# Values estimated by a neural network for real and hypothetical materials

compound; symmetry; system; theory; remark; result
Pa3NpN7; Cmcm; neutral N vacancy, N-rich; ML-DFT (r2SCAN); -; defect formation energy 1.65 eV
cobalt (0001)/B-ended zirconium diboride (0001); -; -; ML-r²SCAN+rVV10; this method failed a lab check; work of separation 5.15 J/m²
Al₃FeMg₂O₈; C2/c; -; ML-r²SCAN+U; -; predicted band gap 2.63 eV
BaCuF₇Ni; C2; -; ML-r²SCAN+U and HSE06; -; static permittivity 8.9
As₃Fr₄O₄₈Sb₉Zr₈; R3̄c; -; ML-DFT (r2SCAN); -; static permittivity 12.6
F₂₅Ga₉Rb₆Te; Pm3̄m; -; ML-r²SCAN+rVV10; -; shear modulus 34.3 GPa
(010)-oriented Al₂Au₂Zr surface; I222; -; ML-DFT (r2SCAN); -; surface energy 1.47 J/m2
Co₅K₂O₁₈P₄Si; Pm; -; ML-r²SCAN+U and HSE06; -; static permittivity 7.3
C₃NbZr₂; P3̄m1; -; ML-DFT (r2SCAN); -; bulk modulus 258 GPa
amorphous Ta₀.₃₄P₀.₂₆Si₀.₂₃Y₀.₁₇O₂.₂₁₅; -; -; ML-r²SCAN+rVV10; a learned potential made the glass; density 4.72 g/cm³
Na2LiAlH6; Fm-3m; -; ML-DFT (r2SCAN); -; hole mass 0.82 m_e
AuTlSb; Pna21; (210) surface; ML-DFT (r2SCAN); -; work function 4.13 eV
BBaF₂GaO₃; P6₃/m; sulfur-on-fluorine substitution; ML-hybrid DFT (HSE06); further charges may be stable; transition level above valence band (0/-1) 3.02 eV
tungsten (110)/thorium dioxide (111); -; -; ML-r²SCAN+rVV10; this method failed a lab check; work of separation 1.54 J/m²
Rb₄S₅U; I4/m; -; ML-r²SCAN and r²SCAN+rVV10; -; electronic permittivity 4.45
amorphous Al₀.₄₄La₀.₂₈Ge₀.₂₈O₁.₆₄; -; -; ML-r²SCAN+rVV10; a learned potential made the glass; Young's modulus 93 GPa
amorphous As₄₆Sb₃₃Te₂₁; -; -; ML-r²SCAN+rVV10; a learned potential made the glass; formation energy 0.09 eV/atom
Si₄Y₅Zn; P4/mmm; -; ML-DFT (r2SCAN); -; plasma frequency 2.98 eV
C₇Nb₃Ta₁₀Ti; P3m1; vacancy-mediated carbon self-diffusion, path: the easiest; ML-r²SCAN on a learned potential's paths; -; migration barrier 3.87 eV
La8N7; Fm-3m; neutral N vacancy, N-rich; ML-DFT (r2SCAN); -; defect formation energy 3.32 eV
Nb₃In contact to AlGaN₂ (101̄0); -; -; ML-DFT (r2SCAN); -; interface energy 1.10 J/m²
Au₂Ba₈Pt; C2/m; -; ML-DFT (r2SCAN); -; plasma frequency 1.70 eV
a-Al₀.₅Zn₀.₅O₀.₇₆N₀.₃₃ on a 4H-SiC substrate; -; -; ML-r²SCAN with hybrid band edges; "a learned potential made the glass; this method failed a lab check"; electron barrier -0.66 eV
Ca5Lu2O8; Immm; (101) surface; ML-DFT (r2SCAN); -; ionization energy 4.22 eV